These calculated values have been blurred a little, so none is exact

{"formula": "monoclinic HfO2", "case": "yttrium–fluorine defect pair (Y_Hf–F_i)", "xc": "approximate HSE", "remark": "Y_Hf–F_i(0) can rearrange into a lower defect; the host may rearrange around Y_Hf–F_i(0); Y_Hf–F_i can rearrange into a lower defect; F_i(+1) can rearrange into a lower defect; F_i can rearrange into a lower defect", "pairing energy (Y_Hf′ + F_i^• ⇌ (Y_Hf–F_i)^×, > 0 is attractive) [eV]": 1.08}